Estimates, from a fitted model

For each compound: ML-estimated optical dielectric constant; ML-estimated thermal conductivity κ [W/mK]; ML-estimated volume per atom [Å³]
Sr3Mn2As4O16: 3.14, 2.14, 13.8
ScInO3: 3.97, 13.5, 12.5
GaS2SbTe: 8.3, 1.09, 27
Ba4NdP12: 9.2, 1.16, 25
Pb1.83Mg0.49Nb1.51O6.39: 5.7, 1.09, 13.6
Nb2MgSe5: 12.2, 1.66, 21
Pb1.83Mg0.1Nb1.9O6.39: 5.8, 1.22, 14.1
La3Ta2N5O2: 8.4, 2.81, 14.3
Rb5Hf2F13: 2.00, 1.18, 18.1
Ba2GeO4: 3.43, 2.17, 17.0
CCl2: 2.96, 3.67, 23
Al5Bi4Sb3Te9: 16.1, 0.72, 31
KB2NbSeO8: 3.20, 1.88, 13.8
SnAs2Se6: 10.3, 1.25, 26
MnSiO4: 4.16, 8.5, 11.0
CsH2(IO3)3: 3.47, 0.78, 15.5
LiNb0.95Ta0.05GeO5: 3.88, 2.56, 12.3
Yb2Zr2O7: 4.23, 2.51, 12.6
AlAs0.99P0.01: 8.2, 53, 23
RbCsZn2O3: 3.25, 1.29, 18.3
Na2CoF5: 2.00, 2.29, 12.6
PbZr0.5Sn0.5O3 (P4mm, No. 99): 5.7, 2.13, 14.0
CdAl2B2O7: 2.68, 4.61, 10.9
YI3O6: 4.44, 1.73, 17.4